Calculated results with some random noise added

{"compound": "θ-Al2O3", "space_group": "C2/m", "system": "Si_Al-H_i pair", "method": "approximate HSE06", "binding energy (positive if they attract) (between neutral defects) [eV]": 3.69}
{"compound": "polar orthorhombic HfO2", "system": "Si on Hf's site next to Zr on Hf's site", "method": "approximate HSE06", "binding energy of the neutral pair [eV]": 0.41}
{"compound": "wurtzite GaN", "space_group": "P63mc", "system": "As occupying one N site as a nearest neighbour of Zn occupying one Ga site", "method": "approximate HSE06", "remark": "As_N–Zn_Ga can rearrange into a lower defect", "fixed-charge binding energy for As_N(+1) + Zn_Ga(-1) → As_N–Zn_Ga(0) [eV]": 0.49}